Crystal & Symmetry & Theory & Predicted band gap [eV] \\
\hline
tetragonal ordered ZnGe0.5Si0.5P2 & No. 82 & ML-hybrid DFT (HSE06) & 1.85 \\
cubic BaSrZnGe & No. 216 & ML-hybrid DFT (HSE06) & 0.16 \\
monoclinic Ba2H3(OH) & No. 11 & ML-hybrid DFT (HSE06) & 4.07 \\
hexagonal CuAuAl2O4 & No. 187 & ML-hybrid DFT (HSE06) & 2.02 \\